Machine-learning estimates, not calculations

Formula  Theory  Remark  Work of separation [J/m²]
HoTl (110) with a Nb3Ge (110) overlayer  ML-r2SCAN+rVV10  -  3.1
Pm-3m CoGa(110) on Pm-3m TbHg(110)  ML-r2SCAN+rVV10  -  2.5
KH (100) with a CaMg2Sb2 (0001) overlayer  ML-r2SCAN+rVV10  -  0.6
Pt (110) with a LaCu2 (0001) overlayer  ML-r2SCAN+rVV10  -  4.5
BiGaO3 (100) with a Pb (110) overlayer  ML-r2SCAN+rVV10  this method failed a lab check: work of separation  0.7
Ni2Si (210) (Co2Si type) with a Ta (110) overlayer  ML-r2SCAN+rVV10  this method has passed no lab check, and failed one on pairs that react  4.8
hexagonal CdSe (11-20) with a Pt3Ge2 (100) overlayer  ML-r2SCAN+rVV10  this method failed a lab check: work of separation  1.6
Pm-3n W(100) on R-3c InF3(10-14)  ML-r2SCAN+rVV10  this method failed a lab check: work of separation  2.4
K2SO4 (001) with an AlP (110) overlayer  ML-r2SCAN+rVV10  -  0.5
Pm-3m TbMg(100) on I4/mmm BaO2(001)  ML-r2SCAN+rVV10  this method failed a lab check: work of separation  6.2
ErMg (111) with a TaB2 (0001) overlayer  ML-r2SCAN+rVV10  -  4.4
P21/m MoTe2(001) on I4/m CsAgO(110)  ML-r2SCAN+rVV10  this method failed a lab check: work of separation  0.4